Machine-learning estimates (not calculations).

NH₄HCl₂ [Pmna] by ML-r²SCAN+SOC → CB spin-splitting coefficient α 0.0000 eV Å
Y₄O₄Se₃ [Amm2] by ML-r²SCAN+SOC → CB spin-splitting coefficient α 0.1035 eV Å
PbSrZnS₃ [Pnma] by ML-r²SCAN+SOC → CB spin-splitting coefficient α 0.0000 eV Å
Na₂Zn(PO₄)(OH) [P2₁/c] by ML-r²SCAN+SOC → CB spin-splitting coefficient α 0.0000 eV Å
C₇H₆FKS [P1̄] by ML-r²SCAN+SOC → CB spin-splitting coefficient α 0.0000 eV Å
Fr3CSe2N4 [P1] by ML-r²SCAN+SOC → CB spin-splitting coefficient α 0.0914 eV Å
K₄AgAuP₂ [C2/m] by ML-r²SCAN+SOC → CB spin-splitting coefficient α 0.0000 eV Å
K₂Mo₂O₇ (potassium dimolybdate) [C2/m] by ML-r²SCAN+SOC → CB spin-splitting coefficient α 0.0000 eV Å
CoSi₆₄ [R3̄m] by ML-r²SCAN+SOC → CB spin-splitting coefficient α 0.0000 eV Å
Ba3SnC5 [I4/mcm] by ML-r²SCAN+SOC → CB spin-splitting coefficient α 0.0000 eV Å
CsBaF₃ [Pm3̄m] by ML-r²SCAN+SOC → CB spin-splitting coefficient α 0.0000 eV Å
CsBi [P2₁/c] by ML-r²SCAN+SOC → CB spin-splitting coefficient α 0.0000 eV Å
Rb5CuAuBr5 [I-4] by ML-r²SCAN+SOC → CB spin-splitting coefficient α 0.0926 eV Å
K₂SnAsH [P2₁/m] by ML-r²SCAN+SOC → CB spin-splitting coefficient α 0.0000 eV Å
C28H40B2N8Ca [P-1] by ML-r²SCAN+SOC → CB spin-splitting coefficient α 0.0000 eV Å
C15H10ClTi3O5 [P-1] by ML-r²SCAN+SOC → CB spin-splitting coefficient α 0.0000 eV Å
C5H14Cl4N3Sb [P-1] by ML-r²SCAN+SOC → CB spin-splitting coefficient α 0.0000 eV Å
LiHoCdP₂ [Fmmm] by ML-r²SCAN+SOC → CB spin-splitting coefficient α 0.0000 eV Å
RbZn3Cd2GaP10 [P-1] by ML-r²SCAN+SOC → CB spin-splitting coefficient α 0.0000 eV Å
Mg3SbN [R-3c] by ML-r²SCAN+SOC → CB spin-splitting coefficient α 0.0000 eV Å
Bi₂S₃O₁₂ [C2/c] by ML-r²SCAN+SOC → CB spin-splitting coefficient α 0.0000 eV Å
CaGeF₄ [Amm2] by ML-r²SCAN+SOC → CB spin-splitting coefficient α 0.0669 eV Å
Be₂LaAgSe₄ [P2/m] by ML-r²SCAN+SOC → CB spin-splitting coefficient α 0.0000 eV Å
Li2CaH4 [Pnma] by ML-r²SCAN+SOC → CB spin-splitting coefficient α 0.0000 eV Å